Estimates, from a fitted model

# ML-estimated bulk modulus [GPa]; ML-estimated melting point [K]
rhombohedral In1.87O3Sn0.13 (R-3c), 180 1933
orthorhombic BeSb (Pbca), 70 1147
orthorhombic DyTiO3 (Pnma), 170 2401
Rb11O3, 6.0 593
Te3P2, 28 642
Bi2MoTe4, 35 973
Ge0.01Si0.99O2, 40 1492
BaSmCoO4, 120 1808